Machine-learning estimates, not calculations

Within ML-HSE06, the complex formed by iron in an interstitial position and substitutional arsenic on the silicon site (Fe$_{i}$–As$_{Si}$) in zinc-blende Si$_{0.5}$Ge$_{0.5}$ (long-range-ordered alloy) (remark: shallow levels aren't counted) is found to have a (+/2+) level relative to the valence band maximum of 0.14 eV.
Within surrogate HSE06, Ca on Hf's site next to Si on O's site in monoclinic HfO2 [P21/c] (remark: shallow levels aren't counted) is found to have a (0/2+) level relative to the valence band maximum of 3.16 eV.
F on S's site next to Na on Zn's site in zinc-blende ZnS [F-43m] was studied in surrogate HSE06 (remark: shallow levels aren't counted), where its (2-/0) level relative to the valence band maximum equals 3.14 eV.
Within surrogate HSE06, the complex formed by substitutional molybdenum on the gallium site and substitutional aluminum on the gallium site (MoGa–AlGa) in β-gallium oxide [No. 12] (remark: shallow levels aren't counted) is found to have a (0/+) level relative to the valence band maximum of 3.13 eV.
Within surrogate HSE06, the complex formed by a native carbon interstitial and substitutional antimony on the carbon site (C$_{i}$–Sb$_{C}$) in 4H-silicon carbide (remark: shallow levels aren't counted) is found to have an acceptor ionization energy (-/0) of 2.31 eV.
Within ML-estimated HSE06, La on Si's site next to Zn on Si's site in β-Si3N4 [P63/m] (remark: shallow levels aren't counted) is found to have an acceptor ionization energy (-/0) of 1.05 eV.
Ga on Hf's site next to Sc on Hf's site in HfZrO4 [Pc] (an ordered alloy) was studied in estimated HSE06 (remark: shallow levels aren't counted), where its (2-/0) level relative to the valence band maximum equals 1.24 eV.
Within estimated HSE06, Cl on O's site next to interstitial Co in rutile SnO2 [P42/mnm] (remark: shallow levels aren't counted) is found to have a (2+/3+) level relative to the valence band maximum of 1.62 eV.
Within surrogate HSE06, the complex formed by oxygen on the zirconium site and substitutional germanium on the zirconium site (OZr–GeZr) in baddeleyite (zirconia) (remark: shallow levels aren't counted) is found to have a (2-/-) level relative to the valence band maximum of 3.31 eV.
Within ML-estimated HSE06, Se on S's site next to interstitial vanadium (V, which isn't a vacancy) in 2H-MoS2 [P63/mmc] (remark: shallow levels aren't counted) is found to have a (0/+) level relative to the valence band maximum of 1.23 eV.
Within ML-estimated HSE06, Ba on Al's site next to interstitial Cl in wurtzite AlN [P63mc] (remark: shallow levels aren't counted) is found to have an acceptor ionization energy (-/0) of 3.74 eV.
Zn on Al's site next to interstitial O in alpha-Al2O3 [R-3c] was studied in estimated HSE06 (remark: shallow levels aren't counted), where its acceptor ionization energy (-/0) equals 1.93 eV.
The complex formed by carbon in an interstitial position and substitutional phosphorus on the oxygen site (C$_{i}$–P$_{O}$) in cubic yttrium oxide [No. 206] was studied in ML-predicted HSE06 (remark: shallow levels aren't counted), where its (3-/-) level relative to the valence band maximum equals 4.5 eV.
Within estimated HSE06, Sb on La's site next to a vacancy of O in hexagonal La2O3 [P-3m1] (remark: shallow levels aren't counted) is found to have a (0/+) level relative to the valence band maximum of 3.75 eV.
Within surrogate HSE06, the complex formed by substitutional chlorine on the oxygen site and substitutional carbon on the indium site (ClO–CIn) in bixbyite indium oxide [No. 206] (remark: shallow levels aren't counted) is found to have a (+/2+) level relative to the valence band maximum of 2.42 eV.
The complex formed by lithium in an interstitial position and cobalt in an interstitial position (Li$_{i}$–Co$_{i}$) in diamond cubic silicon was studied in surrogate HSE06 (remark: shallow levels aren't counted), where its (0/+) level relative to the valence band maximum equals 1 eV.
Within ML-HSE06, the complex formed by lithium in an interstitial position and cobalt in an interstitial position (Li$_{i}$–Co$_{i}$) in diamond-cubic germanium [No. 227] (remark: shallow levels aren't counted) is found to have a (0/2+) level relative to the valence band maximum of 0.65 eV.
The complex formed by fluorine in an interstitial position and substitutional carbon on the oxygen site (F$_{i}$–C$_{O}$) in rutile germanium dioxide was studied in surrogate HSE06 (remark: shallow levels aren't counted), where its (+/2+) level relative to the valence band maximum equals 1.75 eV.
Fe on Sn's site next to Mg on Sn's site in α-SnO [P4/nmm] was studied in ML-estimated HSE06 (remark: shallow levels aren't counted), where its acceptor ionization energy (-/0) equals 0.28 eV.
Within estimated HSE06, the complex formed by hydrogen in an interstitial position and substitutional lithium on the silicon site (H$_{i}$–Li$_{Si}$) in alpha-quartz silica (remark: shallow levels aren't counted) is found to have a (+/2+) level relative to the valence band maximum of 0.24 eV.
Mg on Al's site next to a vacancy of Al in zinc-blende AlAs [F-43m] was studied in surrogate HSE06 (remark: shallow levels aren't counted), where its acceptor ionization energy (-/0) equals 0.47 eV.
Within ML-estimated HSE06, C on Ga's site next to Cl on N's site in wurtzite GaN [P63mc] (remark: shallow levels aren't counted) is found to have a (+/3+) level relative to the valence band maximum of 2.17 eV.
Zn on Mg's site next to Zn on Mg's site in MgO [Fm-3m] was studied in estimated HSE06 (remark: shallow levels aren't counted), where its (2-/-) level relative to the valence band maximum equals 6.47 eV.
B at the Zn position adjacent to Ge at the Zn position in zinc telluride was studied in ML-estimated HSE06 (remark: shallow levels aren't counted), where its (+/3+) level relative to the valence band maximum equals 0.53 eV.
The complex formed by a silicon vacancy and substitutional scandium on the silicon site (VSi–ScSi) in hafnon (hafnium silicate) was studied in ML-estimated HSE06 (remark: shallow levels aren't counted), where its (5-/2-) level relative to the valence band maximum equals 3.42 eV.
Within estimated HSE06, As on F's site next to Y on Ca's site in CaF2 [Fm-3m] (remark: shallow levels aren't counted) is found to have a (2+/3+) level relative to the valence band maximum of 2.72 eV.
The complex formed by substitutional sulfur on the oxygen site and substitutional iodine on the oxygen site (SO–IO) in wurtzite zinc oxide was studied in ML-predicted HSE06 (remark: shallow levels aren't counted), where its (+/2+) level relative to the valence band maximum equals 0.3 eV.
Within ML-HSE06, Be on Si's site next to Fe on Si's site in ZrSiO4 [I41/amd] (remark: shallow levels aren't counted) is found to have a (4-/3-) level relative to the valence band maximum of 5.72 eV.
Nb on Ga's site next to interstitial O in CuAu-I ordered InGaAs2 [P-4m2] (an ordered alloy) was studied in ML-estimated HSE06 (remark: shallow levels aren't counted), where its (0/2+) level relative to the valence band maximum equals 0.35 eV.
S on P's site next to interstitial vanadium (V, which isn't a vacancy) in zinc-blende InP [F-43m] was studied in estimated HSE06 (remark: shallow levels aren't counted), where its (0/+) level relative to the valence band maximum equals 1.21 eV.